Nb1 V1 W1 (No. 25)
functional: ML-r2SCAN+rVV10
predicted band gap: 0.00 eV

Hf1 Ta2 Te6 (No. 162)
functional: ML-r2SCAN
predicted band gap: 0.00 eV

Nb4LiGeN2 (P-6m2)
functional: ML-r2SCAN
predicted band gap: 0.00 eV

Cr2 Ge1 O12 Rh1 Sn2 (No. 194)
functional: ML-r2SCAN+U
predicted band gap: 0.00 eV

Hf4 Ir6 Sc5 Y2 (No. 123)
functional: ML-r2SCAN
predicted band gap: 0.00 eV

Al3 Ga8 Mg2 V3 (No. 2)
functional: ML-r2SCAN
predicted band gap: 0.00 eV

Nb1 Sb1 (No. 63)
functional: ML-r2SCAN
predicted band gap: 0.00 eV

V2SiSe5 (R-3m)
functional: ML-r2SCAN+rVV10
predicted band gap: 0.00 eV

Ga3 Se4 (No. 62)
functional: ML-r2SCAN+rVV10
predicted band gap: 1.53 eV

Pt2 Rh3 Ru2 (No. 12)
functional: ML-r2SCAN
predicted band gap: 0.00 eV

Au2 Cu2 Ga2 Zn1 (No. 12)
functional: ML-r2SCAN
predicted band gap: 0.00 eV

Rb2 Se3 V1 (No. 12)
functional: ML-r2SCAN
predicted band gap: 0.91 eV

Ca3 Hg2 Mg1 Se10 Zn4 (No. 111)
functional: ML-optB88-vdW
predicted band gap: 0.96 eV

Bi2 I1 Lu3 O8 Sn1 (No. 14)
functional: ML-r2SCAN
predicted band gap: 1.31 eV

Ca5 Li3 P7 Th2 (No. 81)
functional: ML-TASK
predicted band gap: 1.71 eV

Br2 Nb1 O4 V1 (No. 147)
functional: ML-r2SCAN+rVV10
predicted band gap: 1.11 eV

Ga2 In1 S3 Sr6 (No. 65)
functional: ML-r2SCAN
predicted band gap: 0.00 eV

Bi1 In3 Te6 (No. 162)
functional: ML-r2SCAN+rVV10
predicted band gap: 0.62 eV

Li1 O5 P1 Ti1 (No. 33)
functional: ML-r2SCAN
predicted band gap: 3.77 eV

Al1 C3 Mo2 Ti2 (No. 194)
functional: ML-r2SCAN
predicted band gap: 0.00 eV

B1 Ca1 Co1 Rh2 (No. 123)
functional: ML-r2SCAN
predicted band gap: 0.00 eV

Al1 Mo4 N6 (No. 162)
functional: ML-r2SCAN
predicted band gap: 0.00 eV

BaY(BiO3)2 (C2/c)
functional: ML-r2SCAN
predicted band gap: 0.00 eV

FeGa2 (R-3)
functional: ML-r2SCAN
predicted band gap: 0.00 eV